Estimates for ideal, clean interfaces

## pyrite-type PdAs$_{2}$(100) grown on tetragonal GeO$_{2}$(100)
ML-predicted r²SCAN+rVV10 results
remark: this method failed a lab check: work of separation
work of separation: 0.37 J/m²

## ζ-Fe2N-type W$_{2}$C(010) grown on tetragonal Ti$_{3}$Ge(110)
ML-predicted r²SCAN+rVV10 results
work of separation: 5.7 J/m²

## MgCu2-type YPt$_{2}$(111) grown on cubic HfB$_{12}$(111)
ML-predicted r²SCAN+rVV10 results
work of separation: 4.79 J/m²

## cubic BaF$_{2}$(110) grown on tetragonal CdSnAs$_{2}$(101)
ML-predicted r²SCAN+rVV10 results
work of separation: 0.44 J/m²

## CsCl-type HoRh(100) grown on cubic ScAl$_{3}$(100)
ML-predicted r²SCAN+rVV10 results
work of separation: 4.09 J/m²

## cubic LaRh$_{2}$(100) grown on rhombohedral MoS$_{2}$(0001)
ML-predicted r²SCAN+rVV10 results
remark: this method failed a lab check: work of separation
work of separation: 1.41 J/m²

## hexagonal YSi$_{2}$(11-20) grown on AlB2-type YbSi$_{2}$(11-20)
ML-predicted r²SCAN+rVV10 results
work of separation: 1.4 J/m²

## face-centered cubic Pd(111) grown on cubic pyrochlore Ca$_{2}$Ta$_{2}$O$_{7}$(100)
ML-predicted r²SCAN+rVV10 results
remark: this method failed a lab check: work of separation
work of separation: 0.96 J/m²

## L12 VRh$_{3}$(100) grown on C49 ZrSi$_{2}$(010)
ML-predicted r²SCAN+rVV10 results
work of separation: 5.91 J/m²

## Ga(010)/pseudobrookite-structured Ta$_{3}$N$_{5}$(110) interface
ML-predicted r²SCAN+rVV10 results
remark: this method failed its lab check
work of separation: 1.17 J/m²

## cubic RuSi(100) grown on orthorhombic CaBr$_{2}$(010)
ML-predicted r²SCAN+rVV10 results
work of separation: 0.6 J/m²

## P4/nmm CuMnAs(001) on R-3m CuGaO2(01-12)
ML-predicted r²SCAN+rVV10 results
remark: this method failed a lab check: work of separation
work of separation: 1.41 J/m²

## Fm-3m CaS(100) on I-42d ZnGeAs2(100)
ML-predicted r²SCAN+rVV10 results
work of separation: 0.68 J/m²

## orthorhombic Fe$_{3}$Al$_{2}$Si$_{4}$(001) grown on cubic TiC(100)
ML-predicted r²SCAN+rVV10 results
work of separation: 3.18 J/m²

## P41212 Ti5Si4(001) on R-3m CuGaO2(01-12)
ML-predicted r²SCAN+rVV10 results
remark: this method failed a lab check: work of separation
work of separation: 1.68 J/m²

## rhombohedral Ba$_{3}$W$_{2}$O$_{9}$(01-12) grown on orthorhombic BiInO$_{3}$(010)
ML-predicted r²SCAN+rVV10 results
work of separation: 0.98 J/m²